Estimates from a network trained on simulations (not calculations):

Within ML-r2SCAN+rVV10 shifted to the HSE06 gap, CaHgMo$_{2}$O$_{8}$ (P2$_{1}$/c, #14) is found to have an absorption threshold for vertical transitions at α = 1 μm⁻¹ of 4.3 eV.

AmCl$_{6}$Fr$_{2}$ (P31c, #159) was studied in ML-r2SCAN+rVV10 shifted to the HSE06 gap, where its absorption threshold for vertical transitions at α = 1 μm⁻¹ equals 2.3 eV.

Within ML-r2SCAN+rVV10 shifted to the HSE06 gap, Bi$_{2}$Rb$_{4}$Se$_{5}$ (Cm, #8) is found to have an absorption threshold for vertical transitions at α = 1 μm⁻¹ of 2.4 eV.

Within ML-r2SCAN shifted to the HSE06 gap, La$_{3}$NbO$_{27}$P$_{6}$RbY$_{3}$ (Pmc2$_{1}$, #26) is found to have an absorption threshold for vertical transitions at α = 1 μm⁻¹ of 5.1 eV.

CuC10N4H4Te4Cl2 (P-1) was studied in ML-r2SCAN+rVV10 shifted to the HSE06 gap, where its absorption threshold for vertical transitions at α = 1 μm⁻¹ equals 1.4 eV.

Within ML-r2SCAN+rVV10 shifted to the HSE06 gap, Cl$_{7}$PoZr$_{3}$ (P1, #1) is found to have an absorption threshold for vertical transitions at α = 1 μm⁻¹ of 1.4 eV.

delta-AlF$_{6}$K$_{3}$ was studied in ML-r2SCAN shifted to the HSE06 gap, where its absorption threshold for vertical transitions at α = 1 μm⁻¹ equals 9.3 eV.

Within ML-r2SCAN+rVV10 shifted to the HSE06 gap, CdCl$_{6}$DyTl (P312, #149) is found to have an absorption threshold for vertical transitions at α = 1 μm⁻¹ of 5.1 eV.